## MgGe2Br6 (P1), carriers: holes
ML-HSE06 with spin-orbit coupling where it matters, averaged at 300 K results
direction-averaged hole mass from HSE06: 1.34 m₀

## F6 Fr2 Hf1 (P42/mnm)
ML-r²SCAN results
hole effective mass: 9.8 m₀

## Co7Ru2O12 (C2/c)
ML-r2SCAN+U results
hole effective mass: 4.0 m₀

## Cu1 Te2 Y1 (P21/c)
ML-r2SCAN+rVV10 results
hole effective mass: 0.41 m₀

## Ag1 La1 S6 Sn1 Sr1 (P21/c)
ML-r2SCAN+rVV10 results
hole effective mass: 1.54 m₀

## Bi3 Sb1 Se6 (P21/m)
ML-r²SCAN results
hole effective mass: 1.15 m₀

## Cs2 F6 Tc1 (P-3m1)
ML-r²SCAN results
hole effective mass: 47 m₀

## O12 S3 Sn2 (P-1)
ML-r²SCAN results
hole effective mass: 5.8 m₀

## Ag4 Na2 S3 (C2/m)
ML-r²SCAN results
hole effective mass: 0.50 m₀

## Cd3 Mg2 S3 Se3 Zn1 (P21/c)
ML-HSE06 with spin-orbit coupling where it matters, averaged at 300 K, over all directions results
direction-averaged hole mass from HSE06: 0.96 m₀

## C7H11NO4S (P-1)
ML-r2SCAN+rVV10 results
hole effective mass: 8.4 m₀

## In1 Na1 Te4 Zn2 (I-4)
ML-r2SCAN+rVV10 results
hole effective mass: 0.59 m₀

## Be2 Cd3 O5 (P4/mbm)
ML-r²SCAN results
hole effective mass: 1.44 m₀

## PbCuCeS3 (P21/m)
ML-r²SCAN results
hole effective mass: 16.7 m₀

## Fe4 In4 Mg3 O16 (C2)
ML-r²SCAN results
hole effective mass: 5.6 m₀

## PdI2·4H2O (P21/c)
ML-r2SCAN+U+rVV10 results
hole effective mass: 2.94 m₀

## C14H13Ag2NO5P2 (P-1)
ML-r2SCAN+rVV10 results
hole effective mass: 6.7 m₀

## B1 Mg1 O4 Ti1 (Pm)
ML-r2SCAN+U results
hole effective mass: 14.7 m₀

## Br9 C40 Cl27 O2 (P-1)
ML-r2SCAN+rVV10 results
hole effective mass: 7.2 m₀

## Ba1 Mn3 Sb2 Te13 Zr3 (P1)
ML-r2SCAN+rVV10 results
hole effective mass: 1.62 m₀

## SrCaTa4O12 (Pbcn)
ML-r²SCAN results
hole effective mass: 3.9 m₀

## F4 Se1 W1 (Pca21)
ML-r2SCAN+U+rVV10 results
hole effective mass: 5.2 m₀

## RbRuBr6 (Pm)
ML-r2SCAN+rVV10 results
hole effective mass: 2.13 m₀

## Na2MoO2F4·H2O (P212121)
ML-r2SCAN+rVV10 results
hole effective mass: 23.8 m₀